Machine-learned estimates follow: all values approximate what the named method would give, and none is a calculation or measurement. Some random noise has been added.

For the Cu(111)/WO3(010) (monoclinic tungsten trioxide structure) interface after the addition of 9.0 atoms/nm² of F (remark: this method failed a lab check: a work of adhesion's change between two substrates), we find the ML-predicted r²SCAN+rVV10 separation energy per unit area (after relaxation, impurity kept on the side that minimizes the energy) to be 0.94 J/m^2.
Going by ML-predicted DFT-HSE06, the complex binding energy for neutral pair from neutral constituents (isolated defects minus complex) for interstitial C next to interstitial Hf in 2H-WSe2 (P63/mmc) should be about 2.28 eV.
The table lists the ML-predicted DFT-r2SCAN solute segregation energy (energy with the dopant at its preferred interface site less that with it in the semiconductor) for Ni3Sn4 (relaxed from COD 2106093) on Si(111) with interstitial Mo at the interface (remark: an idealized interface) as -2.63 eV.
What does ML-predicted DFT-r2SCAN give for the relaxed work of separation (impurity left on the energetically preferred surface) of the interface between Cu(111) and HfO2(-111) (baddeleyite structure) containing 11.5 atoms/nm² of B (remark: not checked against measurements)? 0.7 J/m^2.
The segregation energy (dopant energy at the best interface site minus that inside the semiconductor) that ML-predicted DFT-r2SCAN assigns to the Pt interstitial at the interface of Cd on Si(111) (remark: an idealized interface) is about -2.0 eV.
Q: What is the ML-predicted DFT-HSE06 binding energy (neutral pair relative to its separate neutral parts, positive if bound) for one Al atom adsorbed on the sheet in the first coordination shell of an extra Mn atom on the monolayer in single-layer MoTe2? A: 2.01 eV.
Turning to Ta(110) on Sr-terminated SrHfO3(101) (orthorhombic perovskite structure) with 1.4e15 Mg atoms per square centimetre where the two meet (remark: this method failed a lab check: a work of adhesion's change between two substrates), the ML-predicted r²SCAN+rVV10 work of adhesion (energy per area to part the interface into relaxed surfaces, leaving the impurity where the energy is lower) amounts to 1.06 J/m^2.
Here the work of adhesion (energy per area to part the interface into relaxed surfaces, leaving the impurity where the energy is lower) for an interface holding Al at a coverage of 1.73 ML between Ca(111) and TiSi(210) (FeB structure) (remark: not checked against measurements) is given by ML-predicted DFT-r2SCAN as about 1.6 J/m^2.
